| Crystal | Space group | Theory | Shear elastic modulus [GPa] |
|---|---|---|---|
| AgCuZn2Au2Si2Te8 | P1 | ML-r2SCAN+rVV10 | 20.3 |
| tetragonal potassium magnesium bromide (K2MgBr4) | I4/mmm | ML-r2SCAN+rVV10 | 10.2 |
| KRb4Tl2ZnBi4F23 | Pmmm | ML-r²SCAN | 22.6 |
| orthorhombic In-Ru-Be compound In2RuBe | Pmmn | ML-r²SCAN | 45.3 |
| Zn3Al | Cm | ML-r²SCAN | 27.1 |
| triclinic Be7NiAl8Si8N24 | P1 | ML-r²SCAN | 149 |
| monoclinic manganese palladium antimonide (MnPd6Sb2) | C2/m | ML-r²SCAN | 31.3 |
| tetragonal platinum aluminum antimonide (Pt5AlSb) | P4/mmm | ML-r²SCAN | 77 |
| tetragonal iron molybdenum oxide (Fe2MoO6) | I41md | ML-r²SCAN | 56 |
| rhombohedral Y-Co-Cu compound Y3Co7Cu2 | R-3m | ML-r²SCAN | 42.2 |
| monoclinic Cs2TiBr4F2 | C2/m | ML-r2SCAN+rVV10 | 7.4 |
| monoclinic La-Pd-Au compound La2Pd2Au3 | C2/m | ML-r²SCAN | 26.1 |
| rhombohedral Sb4P8Rh9 | R3c | ML-r²SCAN | 82 |
| hexagonal nitrogen(III) fluoride | P63mc | ML-r²SCAN | 3.70 |
| NaAuB2 | Cmcm | ML-r²SCAN | 31.9 |
| YRuIn3 | Pm-3m | ML-r²SCAN | 50 |